Estimates, from a fitted model

For each compound: ML-estimated volume per atom V₀ [Å³]; ML-estimated hardness [GPa]; ML-estimated Debye temperature Θ_D [kelvin]
Co3H18C5Se6N2O21 10.72 1.50 302
Ca2Cu2O10Ta3 12.34 8.2 399
Lu5H6C2O2 11.12 8.1 359
La2MgO12PtW2 12.70 7.3 360
TeP2O5 15.26 4.55 293
CoO4Te34 30.6 1.04 153
GeLiO6Se2 12.74 3.75 377
CNbTlZr 16.80 3.86 335
F6H4O2OsSr 11.41 2.35 282
Na2Ge(SbS3)2 24.7 0.85 212
CaGd2O4 14.41 6.5 389
P4/nmm BiKLiNbO5 14.26 4.14 337
Ir2PZr4 18.14 8.8 269
Dy2Ge4NiO12 12.73 7.5 429
B2GaH8N6Rb 10.04 2.84 387
NaMg0.85Zn0.15H4SO6F 9.79 1.77 451